Machine-learning estimates, not calculations

Compound & Theory & Remark & Work of separation [J/m²] \\
\hline
L12 ScRh$_{3}$(110)/hexagonal Hf(0001) interface & surrogate r²SCAN+rVV10 & - & 5.86 \\
Au(111) on KBr(001) (rock salt structure) & surrogate r²SCAN+rVV10 & this method failed a lab check: a work of adhesion's change between two substrates & 0.48 \\
cubic AlSb(100)/tetragonal CdSnAs$_{2}$(100) interface & surrogate r²SCAN+rVV10 & - & 1.46 \\
CuAu(101) on TaN(10−11) (ε-TaN structure) & surrogate r²SCAN+rVV10 & this method has passed no lab check, and failed one on pairs that react & 2.66 \\
hexagonal close-packed Lu(0001)/orthorhombic CuSe$_{2}$(001) interface & surrogate r²SCAN+rVV10 & - & 4.2 \\
Pm-3m PdCu3(110) on Im-3m Fe(110) & surrogate r²SCAN+rVV10 & - & 3.74 \\
cubic Fe(100)/α-Al(110) interface & surrogate r²SCAN+rVV10 & - & 4.61 \\
Cu(111)/PdSi(011) (MnP structure) stack & surrogate r²SCAN+rVV10 & this method has passed no lab check, and failed one on pairs that react & 2.84 \\